Machine-learning estimates, not calculations

Pm-3m MgAg(110) on Fd-3m ZrW2(110) by estimated r2SCAN+rVV10 => work of separation W_sep 2.9 J m-2
Fe(110)/BaS(100) junction by estimated r2SCAN+rVV10 (remark: this method failed a lab check: work of separation) => work of separation W_sep 0.9 J m-2
RuAl(110)/TlI(001) junction by estimated r2SCAN+rVV10 (remark: this method failed a lab check: work of separation) => work of separation W_sep 1.1 J m-2
Na(110)/VB2(10-12) junction by estimated r2SCAN+rVV10 => work of separation W_sep 1.6 J m-2
ZrB2(0001)/Y4C5(010) junction by estimated r2SCAN+rVV10 => work of separation W_sep 4 J m-2
P21/m TiS3(001) on R3m Sb2TeSe2(0001) by estimated r2SCAN+rVV10 => work of separation W_sep 0.3 J m-2
Ir(111) on top of aluminium diboride-structured ScB2(10−11) by estimated r2SCAN+rVV10 (remark: this method has passed no lab check, and failed one on pairs that react) => work of separation W_sep 4.2 J m-2
La3TaO7(110)/LiC(101) junction by estimated r2SCAN+rVV10 => work of separation W_sep 0.8 J m-2
R-3c TeO3(01-12) on Pca21 ZrO2(110) by estimated r2SCAN+rVV10 => work of separation W_sep 1.8 J m-2
Mg2Si(110)/tetragonal PbTiO3(100) junction by estimated r2SCAN+rVV10 => work of separation W_sep 1.3 J m-2
Y2C3(110)/Zr2Se(110) junction by estimated r2SCAN+rVV10 => work of separation W_sep 3 J m-2
C2/c V2Se9(110) on Fm-3m LiCl(100) by estimated r2SCAN+rVV10 => work of separation W_sep 0.2 J m-2
Pd(001) on top of rock salt-structured LiCl(001) by estimated r2SCAN+rVV10 (remark: this method failed a lab check: a work of adhesion's change between two substrates) => work of separation W_sep 0.6 J m-2
CuSe2(010)/VTc(110) junction by estimated r2SCAN+rVV10 => work of separation W_sep 3 J m-2
Cmce KO(110) on Pnma BaCu2Se2(001) by estimated r2SCAN+rVV10 => work of separation W_sep 0.9 J m-2
TiRe(110)/NiB(010) junction by estimated r2SCAN+rVV10 => work of separation W_sep 5.2 J m-2
BiTi8O7(010)/BaO(100) junction by estimated r2SCAN+rVV10 (remark: this method failed a lab check: work of separation) => work of separation W_sep 1 J m-2
TaGe2(10-10)/CdSiAs2(110) junction by estimated r2SCAN+rVV10 (remark: this method failed a lab check: work of separation) => work of separation W_sep 1.5 J m-2
trigonal Si3N4(10-10)/CaTiO3(100) junction by estimated r2SCAN+rVV10 => work of separation W_sep 2.7 J m-2
NdZn(110)/TiRu(111) junction by estimated r2SCAN+rVV10 => work of separation W_sep 3.5 J m-2
ScB2(0001)/LaRh(001) junction by estimated r2SCAN+rVV10 => work of separation W_sep 4.2 J m-2
Nb3B2(111)/YGe(001) junction by estimated r2SCAN+rVV10 => work of separation W_sep 2.8 J m-2
LaSe(100)/hexagonal BN(0001) junction by estimated r2SCAN+rVV10 (remark: this method failed a lab check: work of separation) => work of separation W_sep 0.4 J m-2
Ti3Al(0001)/LaOF(100) junction by estimated r2SCAN+rVV10 (remark: this method failed a lab check: work of separation) => work of separation W_sep 1.4 J m-2
RuO2(100)/Fe4N(110) junction by estimated r2SCAN+rVV10 => work of separation W_sep 3.6 J m-2
ZrRu(110)/La2Si2O7(011) junction by estimated r2SCAN+rVV10 (remark: this method failed a lab check: work of separation) => work of separation W_sep 1.4 J m-2
TaB2(10-12)/orthorhombic BaTiO3(100) junction by estimated r2SCAN+rVV10 (remark: this method failed a lab check: work of separation) => work of separation W_sep 2.3 J m-2
R-3m KHoS2(10-14) on Pn-3m Cu2O(110) by estimated r2SCAN+rVV10 => work of separation W_sep 1.3 J m-2
Pnma Ca2Si(001) on R-3 MgTiO3(10-14) by estimated r2SCAN+rVV10 => work of separation W_sep 1.5 J m-2
NiSi(001)/CaAg(001) junction by estimated r2SCAN+rVV10 => work of separation W_sep 2.2 J m-2
NiGe(101)/Zr5Ge3(0001) junction by estimated r2SCAN+rVV10 => work of separation W_sep 3.6 J m-2
hexagonal Co(0001)/YPtSb(100) junction by estimated r2SCAN+rVV10 (remark: this method failed a lab check: work of separation) => work of separation W_sep 2 J m-2